Estimates, from a fitted model

# ML-estimated enthalpy of formation from the elements [eV atom⁻¹]; ML-estimated atomic volume [Å³ per atom]
U-Sn compound USn is -0.32 26.6
U2GeH4S10 is -0.79 21.6
uranium manganese platinum oxide (UMnPtO6) is -2.1 12.28
In3Np is -0.33 24.4
HoPaF8 is -4.1 14.30
UIrS is -1.1 18.51
ThNi3 is -0.40 15.46
sodium gadolinium uranium sulfide (Na6Gd2US9) is -1.7 23.0